Values estimated by a neural network for known or invented materials (not calculations):

ML-r2SCAN gives the neutral Zr vacancy in Ta3Zr3C5 in #194 (in the zirconium-rich limit) an E_form of 5.3 eV.
ML-r²SCAN+rVV10 gives Ba3O4I2 in #14 a predicted band gap of 3.4 eV.
ML-r2SCAN gives BaPt4As6 in C2/c (at 300 K) a lattice thermal conductivity without isotope scattering of 10 W/(m·K).
ML-r²SCAN+rVV10 predicts that the single-layer SnSe/PdBi2 interface has an unrelaxed separation energy per unit area of 0.5 J/m2.
ML-HSE06 predicts that LaBi7Si8O28 in C2 has a predicted band gap of 4.4 eV.
ML-HSE06 gives FrNa2AmCr2Se8 in #141 a predicted band gap of 0.0 eV.
ML-r2SCAN gives Y4BiTe3 in Pm-3m a bulk resistivity at room temperature of 36 μΩ-cm.
ML-r²SCAN+rVV10 with HSE06 band edges predicts that a film of AlB2(0001) on BaS(100), coincidence cell 2 (remark: this method failed a lab check) has an n-type barrier height of 1.5 eV.